crystal & symmetry & functional & result \\
\hline
Co$_5$Ir$_3$ & #119 & ML-r2SCAN & unscreened plasma frequency 4.53 eV \\
Cd$_{24}$Ag$_{20}$Hg$_{16}$Pb$_5$ & #139 & ML-r2SCAN & unscreened plasma frequency 5.03 eV \\
Ba$_{12}$TbTlAg$_2$Pt$_8$ & #99 & ML-r2SCAN & unscreened plasma frequency 2.25 eV \\
Ti2Zn3 & I4/mmm & ML-r2SCAN & unscreened plasma frequency 3.82 eV \\
Sc$_8$S$_{11}$ & #156 & ML-r2SCAN & unscreened plasma frequency 1.86 eV \\
PrTl$_5$Si$_3$NiH$_2$Pb$_2$ & #225 & ML-r2SCAN & unscreened plasma frequency 3.02 eV \\
YPdGe & Immm & ML-r2SCAN & unscreened plasma frequency 3.67 eV \\
Sc$_4$Zn$_2$In$_5$ & #10 & ML-r2SCAN & unscreened plasma frequency 3.63 eV \\
Hf$_2$Zr$_2$Ir$_3$Rh$_3$ & #139 & ML-r2SCAN & unscreened plasma frequency 4.65 eV \\
Ag$_6$ZnCu$_2$ & #12 & ML-r2SCAN & unscreened plasma frequency 8.03 eV \\
Mg3AgAu6 & P21/m & ML-r²SCAN, from the Fermi surface & average unscreened plasma frequency 6.27 eV \\
GeSb2 & P-3m1 & ML-r²SCAN+rVV10, from the Fermi surface & average unscreened plasma frequency 9.33 eV \\